Predictions of a model fitted to DFT for materials that may not exist (not calculations):

At the ML-r2SCAN meta-GGA level, the (010) surface plane of Pd8BiSe2 (P-1, #2) shows an E_surf of 0.75 J m-2.
According to ML-r2SCAN meta-GGA, the Rh–Ca exchange defect in CaMg2Si2P4Rh9 (I-4, #82) (charge: 0) has a formation energy of a pair of neighbouring anti-site defects of 3.14 eV.
At the ML-r2SCAN meta-GGA level, the Mg–Rh exchange defect in MgRh2 (Fd-3m, #227) (charge: 0) shows a formation energy of a pair of neighbouring anti-site defects of 1.28 eV.
At the ML-r2SCAN meta-GGA level, Zr2Pt2AuSb (I-42d, #122) shows a B0 of 158 GPa.
According to ML-r2SCAN meta-GGA, Y2Ti2Fe2Co2Si3 (P-4m2, #115) has a B0 of 130 GPa.
At the ML-r2SCAN meta-GGA level, MgZrRu2Sb2 (I-42d, #122) shows a B0 of 137 GPa.
At the ML-HSE06 hybrid DFT level, MgCa2WN4 (Pbca, #61) shows a heat of formation of -1.02 eV atom⁻¹.
According to ML-HSE06+SOC, Zn0.5Mg0.5Se0.75Te0.25/ZnTe on Cd0.875Mg0.125Se(110) (remark: this method failed a lab check) has a valence-band offset (Zn0.5Mg0.5Se0.75Te0.25 minus ZnTe) of -0.83 eV.
According to ML-r2SCAN meta-GGA, CsSc(SeO4)2 (P-3, #147) has an estimated band-gap energy of 4.88 eV.
At the ML-r2SCAN+rVV10 level, the silver(111)–single-layer tungsten diselenide interface shows a work of separation without relaxation of 0.64 J m-2.
At the ML-r2SCAN meta-GGA level, Sc4HfAl15 (R-3m) shows a modulus of rigidity of 74 GPa.
At the ML-r2SCAN meta-GGA level, Na5B2P3O13 (P21, #4) (remark: without LO-TO splitting) shows a highest-frequency Γ mode without LO–TO splitting of 1316 cm⁻¹.
According to ML-GW (G0W0 from HSE06), CsCu2I3 (Cmcm, #63) has an estimated band-gap energy of 4.08 eV.
According to ML-HSE06 hybrid DFT, Cd16Zn6O17 (C2, #5) has a heat of formation of -0.98 eV atom⁻¹.
According to ML-r2SCAN meta-GGA, amorphous Ti75Ca25 (remark: a learned potential made the glass) has a density (d) of 3.28 g/cm3.
According to ML-r2SCAN+rVV10, amorphous ZrO2-MgO-La2O3 (47.4 mol% MgO and 3.1 mol% La2O3, balance ZrO2) (remark: a learned potential made the glass) has a ΔEf of -3.39 eV atom⁻¹.